Values estimated by a neural network (not simulated directly):

trigonal RaCaFe4O8 (P-31m, #162) by ML-PBEsol+U -> static dielectric constant 16.2
CdSiAsP (Pm) by ML-r2SCAN and r2SCAN+rVV10 -> static dielectric constant 12.4
rhombohedral Y3AgMnO6 (R-3c, #167) by ML-r2SCAN+U and HSE06 -> static dielectric constant 19.4
hexagonal Sr(N3)F (P63/mmc, #194) by ML-HSE06 -> static dielectric constant 8.5
tetragonal YMnB14H20 (P-4n2, #118) by ML-r²SCAN -> static dielectric constant 5.62
monoclinic Ni2Co(PO4)2 (P21/c, #14) by ML-r2SCAN+U, with HSE06's ε∞ -> static dielectric constant 6.6
orthorhombic NaNpO3 (Pnma, #62) by ML-r2SCAN+U and HSE06 -> static dielectric constant 16.8
monoclinic Li6MnV2O6 (Pm, #6) by ML-r2SCAN+U, with HSE06's ε∞ -> static dielectric constant 12.4
trigonal BaGeTe2 (P3m1, #156) by ML-r2SCAN+rVV10 -> static dielectric constant 37.6
rhombohedral BiBaO3 (R3, #146) by ML-r²SCAN -> static dielectric constant 23.4
Ga3TaO7 (C2221) by ML-r2SCAN0 -> static dielectric constant 20.9
Li2YScS4 (P2/m) by ML-r2SCAN and r2SCAN+rVV10 -> static dielectric constant 20.2